Approximate values from a learned model for possibly hypothetical materials.

When a (031)-oriented surface of GeY₃Zn₃ in Imm2, no. 44 is calculated with ML-DFT (r2SCAN), the work function is 3.5 eV.